Estimates, from a fitted model

ML-estimated Debye characteristic temperature [K]:
Zr0.9Fe6Sn5.8Ge0.2 = 355
Mn0.85Fe0.15B2 = 846
Ir2SnTi = 279
As5Pr3Zr = 272
GdIrSi = 283
CaP2 = 401
Fe0.64Mn0.36 = 436
MnRu2Te2 = 231
Ir7P4Pr2 = 285
Ta0.255V2Ni0.595Se4 (C2/m) = 268
AgNi4Yb = 315
Fe0.52Ni0.48 = 426
GdMo2Pd4Tl12 = 147
IrSi0.05Ge0.95 = 219
LuGa2Pd5 = 280
Ga4NdP2 = 307
AlNd2Rh2 = 219
V2P0.68As0.32C = 664
AgS4V2 = 268
La2.41Mn0.59 = 157
LuMn2P20 (Fd-3m) = 429
As6Na6Ni6Sb2Sr3 = 244
HfLaP = 263
Nb0.81B0.19 = 431